Rough figures, taken from calculations and perturbed at random

[approximate HSE06] β-Ga2O3, Mg substituting for Ga directly beside the C_O substitutional defect (remark: C_O–Mg_Ga(+5) has rearranged away from the named sites; C_O–Mg_Ga(+5) may not be converged; the host may rearrange around C_O–Mg_Ga(+3); the host may rearrange around C_O–Mg_Ga(+5)): ε(+5/+3) − E_V = 2.02 eV
[approximate HSE06] monoclinic HfO2 (space group P21/c), Y replacing a Hf atom next to the O vacancy: position of the 0/-1 level above the VBM = 4.13 eV
[approximate HSE06] HfZrO4 (space group Pc), complex of N substituting for O and substitutional Sr on the Hf sublattice, an ordered alloy: energy of the -1/-3 transition above the valence band top = 2.52 eV
[approximate HSE06] alpha-quartz SiO2 (space group P3221), F-on-O substitution in the first coordination shell of F on the O sublattice: transition level above valence band (0/-2) = 7.15 eV
[approximate HSE06] wurtzite AlN (space group P63mc), nearest-neighbor pair of S in place of one N atom and a S_N substitution: +1/0 thermodynamic level (from VBM) = 4.9 eV
[approximate HSE06] C-type Y2O3, Al at an Y site paired with a N_O substitution: +2/0 level, VBM-referenced = 2.02 eV
[approximate HSE06] 4H-SiC, O on C's site: thermodynamic +1/0 level above the valence band = 1.87 eV
[approximate HSE06] crystalline InGaZnO4, with Ga and Zn ordered in rows, complex of interstitial H and a single F interstitial at nearest-neighbour separation (remark: F_i–H_i(+2) is lower with its parts further apart; the host may rearrange around F_i–H_i(+2)): +2/+1 level, VBM-referenced = -0.13 eV
[approximate HSE06] diamond-cubic Ge, 1NN complex of a single O interstitial with one N atom in place of a host Ge atom: transition level above valence band (0/-1) = -0.39 eV
[approximate HSE06] zinc-blende SiGe, one B atom in place of a host Si atom immediately neighbouring H at an interstitial site, an ordered alloy (remark: B_Si–H_i(0) can rearrange into a lower defect; B_Si–H_i(-2) can rearrange into a lower defect; at or just beyond a band edge in HSE06): 0/-2 level relative to the VBM = 0.8 eV
[approximate HSE06] β-Si3N4, Si on N's site next to Si on N's site: transition level above valence band (+2/0) = 2.17 eV
[approximate HSE06] wurtzite GaN, C substituting for Ga directly beside C on the Ga sublattice: transition level for +3/+2 relative to the VBM = 0.43 eV
[approximate HSE06] α-Al2O3, vacant O site directly beside a vacancy on the O sublattice: transition level above valence band (+1/0) = 4.6 eV
[approximate HSE06] zinc-blende GaAs, first-neighbour pair formed by Ga occupying one As site and a single Ga atom replacing As: transition level above valence band (-1/-2) = 0.39 eV
[approximate HSE06] h-BN (space group P63/mmc), magnesium on the boron site paired with substitutional oxygen on the nitrogen sublattice: transition level for 0/-1 relative to the VBM = 5.03 eV
[approximate HSE06] periclase (MgO), Ti in place of one Mg atom beside a Li atom occupying a Mg site: ε(+1/0) referenced to the valence band edge = 3.29 eV
[approximate HSE06] bulk 2H-MoS2, nearest-neighbor pair of a V_S vacancy and Ti at a Mo site: location of ε(-1/-2) above the valence band edge = 0.77 eV
[approximate HSE06] zincite (ZnO), Zn vacancy: transition level above valence band (+1/0) = 0.55 eV
[approximate HSE06] hexagonal La2O3, N_O-Sr_La complex (remark: the host may rearrange around N_O–Sr_La(+1)): (+1/-1) level measured from the valence band maximum = 2.15 eV
[approximate HSE06] HfSiO4 (space group I41/amd), 1NN complex of a vacant Hf site with a single Si atom replacing Hf (remark: the host may rearrange around Si_Hf–v_Hf(+1)): energy of the +1/0 transition above the valence band top = 0.94 eV
[approximate HSE06] bixbyite In2O3, Zn_In substitutional defect and the Ga-on-In substitution side by side: ε(0/-1) above the valence band maximum = 1.17 eV
[approximate HSE06] Si2N2O (space group Cmc21), nearest-neighbor pair of a missing O atom and N at an O site (remark: at or just beyond a band edge in HSE06): -2/-3 charge-state transition energy above the VBM = 6.95 eV
[approximate HSE06] diamond cubic Si (space group Fd-3m), substitutional Te on the Si sublattice beside a Te_Si substitution: transition level above valence band (+1/0) = 1.1 eV
[approximate HSE06] zinc-blende GaP, vacancy on the P sublattice as a nearest neighbour of a single O atom replacing P (remark: the host may rearrange around O_P–v_P(+2); the host may rearrange around O_P–v_P(0); O_P–v_P can rearrange into a lower defect): ε(+2/0) referenced to the valence band edge = 0.72 eV